Machine-learning estimates, not calculations

Compound, Symmetry, System, Theory, Remark, Result
monoclinic ZrO2, -, Ni interstitial [+3], ML-r2SCAN, -, migration barrier 3.34 eV
zincite (ZnO), -, Ga-on-Zn substitution immediately neighbouring the Sc-on-Zn substitution, estimated HSE06, -, "binding energy, neutral complex from neutral partners -0.46 eV"
diamond cubic Si, Fd-3m, nearest-neighbour pair of Pd at a site normally held by Si and substitutional B on the Si site, estimated HSE06, shallow levels aren't counted, transition level above valence band (+1/0) 0.31 eV
wurtzite AlN, P63mc, Cl_N-V_N pair, estimated HSE06, -, binding energy (attraction positive) for Cl_N(+2) + v_N(+3) → Cl_N–v_N(+5) -2.08 eV
germanium, -, phosphorus substituting for germanium paired with zinc in place of one germanium atom, ML-estimated HSE06, -, energy gain upon P_Ge(+1) + Zn_Ge(-2) → P_Ge–Zn_Ge(-1) 0.9 eV
fluorite CaF2, -, complex of the As_Ca substitutional defect and O substituting for F at nearest-neighbour separation, ML-predicted HSE06, shallow levels aren't counted, transition level for +2/+1 relative to the VBM 3.18 eV
rutile TiO2, -, Na_Ti substitution beside an As atom occupying a Ti site, ML-estimated HSE06, -, Fermi-level-dependent binding energy at mid-gap 0.36 eV
alpha-quartz SiO2, P3221, Mg in place of one Si atom next to Nb substituting for Si, estimated HSE06, -, fixed-charge binding energy (q = -2) 0.35 eV
AlAs, F-43m, "Sn on interstitial sites in the 0 charge state, zinc-blende", ML-r2SCAN, -, hopping barrier for long-range diffusion 0.87 eV
rutile SnO2, -, vacancy left by a missing Sn atom adjacent to Fe occupying one Sn site, ML-HSE06, shallow levels aren't counted, ε(+1/0) − E_V 1.07 eV
argutite (GeO2), -, Cr interstitial next to a Cu atom at an interstitial site, surrogate HSE06, -, "complex binding energy, Cr_i(+1) + Cu_i(+1) → Cr_i–Cu_i(+2) 0.29 eV"
monoclinic HfO2, -, Li_i interstitial beside a Be_i interstitial, surrogate HSE06, -, defect-pair binding energy for Be_i(+2) + Li_i(+1) → Be_i–Li_i(+3) -0.27 eV
tungstenite (WS2), P63/mmc, Ti substituting for W and the B_W substitutional defect side by side, ML-estimated HSE06, shallow levels aren't counted, energy of the -1/-2 transition above the valence band top 0.63 eV
β-Ga2O3, -, N interstitial adjacent to the V_Ga defect, estimated HSE06, shallow levels aren't counted, ε(+1/0) above the valence band maximum 1.58 eV
diamond, -, H_i-Na_i complex, ML-predicted HSE06, -, energy released by the reaction H_i(+1) + Na_i(+1) → H_i–Na_i(+2) -0.66 eV
Cu2O, Pn-3m, Li atom at an interstitial site beside substitutional Lu on the Cu sublattice, ML-HSE06, -, binding energy with pair and constituents neutral -0.04 eV
Y2O3, Ia-3, "-1 state of Co in interstitial configuration, bixbyite", surrogate r2SCAN, -, energy barrier for diffusion (excluding formation) 1.13 eV
ZB InP, -, Sn at a site normally held by In next to As occupying one In site, ML-HSE06, -, binding energy (attraction positive) for As_In(+2) + Sn_In(+1) → As_In–Sn_In(+3) -0.55 eV
beta-Si3N4, -, K_Si-Cr_i pair, ML-predicted HSE06, -, binding energy (positive if they attract) (K_Si(-1) + Cr_i(+1) → K_Si–Cr_i(0)) 3.25 eV
SiC, -, "Li_C with a neighbouring V_C with charge -3, 4H", surrogate r2SCAN, -, long-range migration barrier 3.94 eV
zinc-blende GaAs, -, substitutional Se on the As sublattice paired with Si on the As site, ML-HSE06, -, binding energy of the 0 complex 0.28 eV
zircon-type ZrSiO4, -, Se on the O sublattice directly beside Al at a site normally held by Si, surrogate HSE06, -, fixed-charge binding energy (q = +4) 2.68 eV
wurtzite GaN, -, vacancy on the gallium site beside lanthanum in place of one gallium atom, estimated HSE06, shallow levels aren't counted, "-1/-2 level, VBM-referenced 1.98 eV"
α-Al2O3, R-3c, nearest-neighbour configuration of the Cu_i defect and B on the Al sublattice, surrogate HSE06, shallow levels aren't counted, -1/-3 ionization level above the VBM 7.87 eV
rock-salt MgO, -, Ag on Mg's site next to Ti on Mg's site, surrogate HSE06, shallow levels aren't counted, thermodynamic +2/+1 level above the valence band 1.43 eV
tetragonal SrTiO3, I4/mcm, complex of Fe in place of one Ti atom and Ni substituting for Sr, ML-predicted HSE06, -, binding energy (attraction positive) for Fe_Ti(-2) + Ni_Sr(-1) → Fe_Ti–Ni_Sr(-3) 0.06 eV
bixbyite In2O3, -, single S atom replacing O next to a vacancy left by a missing In atom, ML-predicted HSE06, -, binding energy with the Fermi level at mid-gap 5.26 eV
"crystalline InGaZnO4, with Ga and Zn ordered in rows", -, In substituting for O and Be substituting for Zn side by side, ML-HSE06, shallow levels aren't counted, transition level above valence band (+3/+1) 1.9 eV